Surrogate-model predictions:

With ML-r2SCAN+rVV10, we obtain for Au1 Ce4 Se2 Te1 [P2/m, monoclinic] a product of electrical resistivity ρ and carrier mean free path λ of 32.9 ×10⁻¹⁶ Ω m².

With ML-r2SCAN meta-GGA, we obtain for Cr1 Rh12 Si3 [P4/mmm, tetragonal] a product of electrical resistivity ρ and carrier mean free path λ of 12.0 ×10⁻¹⁶ Ω m².

Calculations on Ni4 Th3 [R-3, rhombohedral] with ML-r2SCAN meta-GGA yield a product of electrical resistivity ρ and carrier mean free path λ of 22.1 ×10⁻¹⁶ Ω m².

Calculations on Pd2 Y1 Zn5 [Immm, orthorhombic] with ML-r2SCAN meta-GGA yield a product of electrical resistivity ρ and carrier mean free path λ of 12.0 ×10⁻¹⁶ Ω m².

With ML-r2SCAN meta-GGA, we obtain for Bi2 C4 S1 Sc7 W1 [P-1, triclinic] a product of electrical resistivity ρ and carrier mean free path λ of 30.7 ×10⁻¹⁶ Ω m².

With ML-r2SCAN meta-GGA, we obtain for La11Zn5SnIr12 [P4/mmm] a product of electrical resistivity ρ and carrier mean free path λ of 32.6 ×10⁻¹⁶ Ω m².

Calculations on Ir17 Ni1 Sb1 Te1 [Cmmm, orthorhombic] with ML-r2SCAN meta-GGA yield a product of electrical resistivity ρ and carrier mean free path λ of 11.3 ×10⁻¹⁶ Ω m².

With ML-r2SCAN meta-GGA, we obtain for Ga2TeAl [P4/mmm] a product of electrical resistivity ρ and carrier mean free path λ of 9.9 ×10⁻¹⁶ Ω m².

Calculations on Al5 Mg4 Pd3 Pt16 [C2/m, monoclinic] with ML-r2SCAN meta-GGA yield a product of electrical resistivity ρ and carrier mean free path λ of 19.3 ×10⁻¹⁶ Ω m².

Calculations on In3 Mo2 N3 Sc10 [Pbam, orthorhombic] with ML-r2SCAN meta-GGA yield a product of electrical resistivity ρ and carrier mean free path λ of 37.8 ×10⁻¹⁶ Ω m².

With ML-r2SCAN meta-GGA, we obtain for Ag3 Mn1 Y2 [P-3m1, trigonal] a product of electrical resistivity ρ and carrier mean free path λ of 18.4 ×10⁻¹⁶ Ω m².

With ML-r2SCAN meta-GGA, we obtain for Au5 Ge2 La2 [P4/mmm, tetragonal] a product of electrical resistivity ρ and carrier mean free path λ of 17.0 ×10⁻¹⁶ Ω m².

Calculations on Ag2 Hf2 Ni1 Sn3 [I4mm, tetragonal] with ML-r2SCAN meta-GGA yield a product of electrical resistivity ρ and carrier mean free path λ of 20.1 ×10⁻¹⁶ Ω m².

With ML-r2SCAN meta-GGA, we obtain for Co4 Ge1 Mn2 Ti2 [P3m1, trigonal] a product of electrical resistivity ρ and carrier mean free path λ of 35.5 ×10⁻¹⁶ Ω m².

Calculations on As3 Hf2 Os2 Pd1 Rh1 [P63/mmc, hexagonal] with ML-r2SCAN meta-GGA yield a product of electrical resistivity ρ and carrier mean free path λ of 21.3 ×10⁻¹⁶ Ω m².

Calculations on Ga1 In3 Sn2 [Cmmm, orthorhombic] with ML-r2SCAN meta-GGA yield a product of electrical resistivity ρ and carrier mean free path λ of 8.7 ×10⁻¹⁶ Ω m².

With ML-r2SCAN meta-GGA, we obtain for Y4Ir3Ge [Pmm2] a product of electrical resistivity ρ and carrier mean free path λ of 26.1 ×10⁻¹⁶ Ω m².

Calculations on K2Ca3AlZn3In4Ga4 [P-4m2] with ML-r2SCAN meta-GGA yield a product of electrical resistivity ρ and carrier mean free path λ of 25.8 ×10⁻¹⁶ Ω m².

Calculations on Ag1 Ru1 Ti4 [P4/mmm, tetragonal] with ML-r2SCAN meta-GGA yield a product of electrical resistivity ρ and carrier mean free path λ of 16.6 ×10⁻¹⁶ Ω m².

With ML-r2SCAN meta-GGA, we obtain for Ca4 Cu3 Ge1 [P4/mmm, tetragonal] a product of electrical resistivity ρ and carrier mean free path λ of 15.8 ×10⁻¹⁶ Ω m².

Calculations on Au1 La4 Ti1 [C2/c, monoclinic] with ML-r2SCAN meta-GGA yield a product of electrical resistivity ρ and carrier mean free path λ of 29.7 ×10⁻¹⁶ Ω m².

Calculations on Ni1 Pt3 Zr3 [Imm2, orthorhombic] with ML-r2SCAN meta-GGA yield a product of electrical resistivity ρ and carrier mean free path λ of 15.6 ×10⁻¹⁶ Ω m².

With ML-r2SCAN meta-GGA, we obtain for B1 C1 Fe1 Sc1 [I-43m, cubic] a product of electrical resistivity ρ and carrier mean free path λ of 18.6 ×10⁻¹⁶ Ω m².

With ML-r2SCAN meta-GGA, we obtain for Al1 Mo1 [P-3m1, trigonal] a product of electrical resistivity ρ and carrier mean free path λ of 11.8 ×10⁻¹⁶ Ω m².